ML-r2SCAN shifted to the HSE06 gap gives Gd2S3O12 in #14 an absorption threshold for vertical transitions at α = 10 μm⁻¹ of 7.95 eV.

ML-r2SCAN+U shifted to the HSE06 gap predicts that Mn2CoMg4O9 in #1 has an absorption threshold for vertical transitions at α = 10 μm⁻¹ of 3.70 eV.

ML-r2SCAN shifted to the HSE06 gap predicts that TcK2H9 in #189 has an absorption threshold for vertical transitions at α = 10 μm⁻¹ of 6.38 eV.

ML-r2SCAN+U shifted to the HSE06 gap predicts that CrRa2TeO6 in #12 has an absorption threshold for vertical transitions at α = 10 μm⁻¹ of 4.43 eV.

ML-r2SCAN shifted to the HSE06 gap predicts that TaBi3O4Cl6 in #176 has an absorption threshold for vertical transitions at α = 10 μm⁻¹ of 4.58 eV.

ML-r2SCAN shifted to the HSE06 gap predicts that Sr2Cs3F7 in #139 has an absorption threshold for vertical transitions at α = 10 μm⁻¹ of 8.94 eV.

ML-r2SCAN+U shifted to the HSE06 gap gives GdFe2O5 in Pbam an absorption threshold for vertical transitions at α = 10 μm⁻¹ of 2.60 eV.

ML-r2SCAN shifted to the HSE06 gap predicts that Sn3Cu2MgLi6S12 in #1 has an absorption threshold for vertical transitions at α = 10 μm⁻¹ of 1.62 eV.

ML-r2SCAN+rVV10 shifted to the HSE06 gap gives C4H10S4O2W in #9 an absorption threshold for vertical transitions at α = 10 μm⁻¹ of 3.26 eV.

ML-r2SCAN shifted to the HSE06 gap + SOC predicts that Bi2Ca2LiCs in #4 has an absorption threshold for vertical transitions at α = 10 μm⁻¹ of 1.96 eV.

ML-r2SCAN shifted to the HSE06 gap predicts that TaNa3S4 in #31 has an absorption threshold for vertical transitions at α = 10 μm⁻¹ of 4.06 eV.

ML-r2SCAN shifted to the HSE06 gap gives Gd5Bi3O12 in #24 an absorption threshold for vertical transitions at α = 10 μm⁻¹ of 4.17 eV.

ML-r2SCAN shifted to the HSE06 gap predicts that In2CuAsS2 in #119 has an absorption threshold for vertical transitions at α = 10 μm⁻¹ of 2.01 eV.

ML-r2SCAN shifted to the HSE06 gap predicts that PdAg3F7 in #8 has an absorption threshold for vertical transitions at α = 10 μm⁻¹ of 1.99 eV.

ML-r2SCAN+rVV10 shifted to the HSE06 gap gives Ag4Tl3Sc3K2Se12 in #23 an absorption threshold for vertical transitions at α = 10 μm⁻¹ of 2.04 eV.

ML-r2SCAN+U shifted to the HSE06 gap predicts that Zn6Ga4Fe2O21 in Cm has an absorption threshold for vertical transitions at α = 10 μm⁻¹ of 2.20 eV.

ML-r2SCAN+rVV10 shifted to the HSE06 gap gives C9H14AgTa3O5 in P-1 an absorption threshold for vertical transitions at α = 10 μm⁻¹ of 4.25 eV.

ML-r2SCAN+rVV10 shifted to the HSE06 gap predicts that PoGe2Se7 in #58 has an absorption threshold for vertical transitions at α = 10 μm⁻¹ of 2.33 eV.

ML-r2SCAN+rVV10 shifted to the HSE06 gap predicts that BaLiCsI4 in #11 has an absorption threshold for vertical transitions at α = 10 μm⁻¹ of 5.39 eV.

ML-r2SCAN+rVV10 shifted to the HSE06 gap predicts that TlIrBr6 in C2/m has an absorption threshold for vertical transitions at α = 10 μm⁻¹ of 1.89 eV.

ML-r2SCAN shifted to the HSE06 gap predicts that CaBe15Cu2Se2O24 in P-1 has an absorption threshold for vertical transitions at α = 10 μm⁻¹ of 5.16 eV.

ML-r2SCAN+rVV10 shifted to the HSE06 gap gives Bi3Ca6Sb in #14 an absorption threshold for vertical transitions at α = 10 μm⁻¹ of 1.82 eV.

ML-r2SCAN shifted to the HSE06 gap gives Ca3ZrSi2O9 in P21/c an absorption threshold for vertical transitions at α = 10 μm⁻¹ of 6.94 eV.

ML-r2SCAN+rVV10 shifted to the HSE06 gap predicts that Sr2KBr5 in #71 has an absorption threshold for vertical transitions at α = 10 μm⁻¹ of 6.10 eV.